Surrogate-model predictions

With ML-predicted r2SCAN+rVV10, we obtain for a Pt (111) coating on Y-terminated YB<sub>2</sub> (0001) (aluminium diboride structure) (remark: this method has passed no lab check, and failed one on pairs that react) a work of separation of 4.83 J/m².
Calculations on cubic K<sub>2</sub>Pt (111) on top of tetragonal GeO<sub>2</sub> (101) with ML-predicted r2SCAN+rVV10 yield a work of separation of 0.81 J/m².
With ML-predicted r2SCAN+rVV10, we obtain for Fm-3m LaH2(110) on P63/mmc TaS2(0001) a work of separation of 1.9 J/m².
Calculations on orthorhombic BaZnF<sub>4</sub> (010) on top of cubic Ba<sub>2</sub>MgWO<sub>6</sub> (100) with ML-predicted r2SCAN+rVV10 yield a work of separation of 0.77 J/m².
With ML-predicted r2SCAN+rVV10, we obtain for I4/mmm In(110) on P63/mmc Ti(10-11) a work of separation of 2.74 J/m².
With ML-predicted r2SCAN+rVV10, we obtain for I4/m Nb5Se4(100) on Cmc21 Sr2Nb2O7(010) (remark: this method failed a lab check: work of separation) a work of separation of 0.21 J/m².
With ML-predicted r2SCAN+rVV10, we obtain for tetragonal TiH<sub>2</sub> (112) on top of orthorhombic Hf<sub>3</sub>AlN (001) a work of separation of 2.97 J/m².
Calculations on hexagonal SrAg<sub>5</sub> (10-10) on top of cubic MgPd (100) with ML-predicted r2SCAN+rVV10 yield a work of separation of 2.37 J/m².